Wherever a method is named below, the value is a machine-learned estimate of what it would give, not a calculation or measurement. Some random noise has been added.

If ML-estimated DFT-HSE06 is used for a beryllium atom occupying an aluminum lattice site complexed with a molybdenum atom occupying an aluminum lattice site in θ-aluminium oxide, the resulting binding energy (positive means attraction) for neutral defects is about 2.8 eV.
According to ML-estimated DFT-HSE06, the association energy for neutral pair from neutral constituents (positive if bound) for Ru at an interstitial site next to the Ge vacancy (Ru_i–V_Ge) in zinc-blende SiGe (an ordered alloy) equals 3.24 eV.
Method: ML-estimated DFT-HSE06; property: binding energy Eb (energy cost of separating the pair) for neutral defects; structure: the Mn-Zn pair (Mn_{i}–Zn_{i}) in 3C-GaP; value: 1.2 eV.
Within the ML-estimated r2SCAN+rVV10 approximation, the work of adhesion (energy per area to part the interface into relaxed surfaces, leaving the impurity where the energy is lower) for Au (001) on VB (111) (CrB type) with P at a dose of 3.8e14 cm^-2 between them (remark: this method has passed no lab check, and failed one on pairs that react) takes the value 1.6 J/m2.
